# A fitted model's guesses for known or invented materials (not simulated directly)

When Sn in Ta at 650 K is calculated with ML-r2SCAN, the ΔG_seg (bulk → GB) is -0.44 eV.

We ran ML-r2SCAN with HSE06 band edges on a bromine dopant on a selenium site in monoclinic YCuSe2 (space group C2/m, #12) (remark: further charges may be stable) and found that its E(+/0) - E_VBM is 1.93 eV.

We ran ML-r2SCAN on GeVSe2 (space group Pm-3m) and found that its estimated E_gap is 0.00 eV.

We ran ML-r2SCAN on a triclinic SrCaTbBiO6(012) slab (space group P-1, #2) (remark: 4f levels left out) and found that its ionisation energy is 5.24 eV.

We ran ML-r2SCAN on orthorhombic Cs3(BF4)F2 (space group Cmc2_1, #36) and found that its CBM effective mass is 0.53 m0.

When tetragonal Sr2AgPt3Sn4 (space group P-4m2, #115) is calculated with ML-r2SCAN, the estimated E_gap is 0.00 eV.

We ran ML-r2SCAN on an orthorhombic PbLa2Sc2Te3(010) slab (space group Cmcm, #63) and found that its DFT-r2SCAN adsorption energy of atomic carbon is 3.21 eV.

We ran ML-r2SCAN with HSE06 band edges on VSb2 in contact with SiGe (110) (remark: this method failed a lab check) and found that its Ec − EF at the interface is 0.71 eV.

When orthorhombic NaBiMgO4 (space group Imma, #74) is calculated with ML-r2SCAN, the effective mass (holes) is 4.2 m0.

We ran ML-r2SCAN+rVV10 with HSE06 band edges on zircon-type ZrSiO4 (100)/cubic BaTe (100) and found that its barrier height for holes going from ZrSiO4 to BaTe is -3.67 eV.

We ran ML-r2SCAN+rVV10 on monoclinic Rh2WO7 (space group P2_1, #4) and found that its estimated E_gap is 0.00 eV.

When amorphous gallium-protactinium-selenium-sulfur (17 at.% Ga, 7 at.% Pa, 7 at.% Se and 69 at.% S) is calculated with an ML model of a learned potential, the dens. is 2.97 g/cm³.

We ran ML-r2SCAN+rVV10 on a tetragonal Ta5Si3 (110)/zinc-blende AlSb (110) junction (remark: this method failed a lab check) and found that its W_sep is 2.42 J m⁻².

We ran ML-r2SCAN+rVV10 on a cubic NiMnSb (111)/cubic InP (110) junction (remark: this method failed a lab check) and found that its W_sep is 2.04 J m⁻².

When a HgxZn1−xTe (x = 0.625)/ZnxMg1−xTe (x = 0.0625) heterostructure, coherently strained to (001)-oriented MgTe is calculated with ML-HSE06+SOC (remark: this method failed a lab check), the barrier height for electrons going from Hg0.625Zn0.375Te to Zn0.0625Mg0.9375Te is 1.54 eV.

We ran an ML model of a dielectric-dependent hybrid+SOC on a LaxBi1−xInO3 (x = 0.5)/SrHfO3 heterostructure, coherently strained to (001)-oriented PbZrO3 (remark: this method failed a lab check) and found that its barrier height for holes going from La0.5Bi0.5InO3 to SrHfO3 is 1.04 eV.

We ran ML-r2SCAN on a neutral La vacancy in La6Rh5 (space group P-31m) (La-rich) and found that its E_form is 2.69 eV.

We ran ML-r2SCAN on trigonal Ba7CdTa32O88 (space group P312, #149) and found that its effective mass (holes) is 7.4 m0.

When an orthorhombic Y2Zn2Ga3(112) slab (space group Cmcm, #63) is calculated with ML-r2SCAN, the surface formation energy is 1.22 J m⁻².

We ran ML-r2SCAN+rVV10 on a MAX-phase Ti2AlN (0001)/cubic BAs (100) junction (remark: this method failed a lab check) and found that its W_sep is 3.87 J m⁻².

We ran an ML model of the study of a defect (r2SCAN, against HSE06's band edges) on an aluminum dopant on an indium site in monoclinic Cu2ZnIn2S5 (space group Cm, #8) (remark: further charges may be stable) and found that its defect formation energy at mid-gap under the most favorable growth conditions is 0.02 eV.

When HfNi2Ga on InAlAs2(001) is calculated with ML-r2SCAN with HSE06 band edges (remark: this method failed a lab check), the Ec − EF at the interface is 0.45 eV.

When tetragonal RbAu3In4 (space group P4/mmm, #123) is calculated with ML-r2SCAN, the modulus of rigidity is 15.1 GPa.

We ran ML-r2SCAN+rVV10 with HSE06 band edges on Cu (111) bonded to Si2N2O (110) and found that its Ec − EF at the interface is 4.25 eV.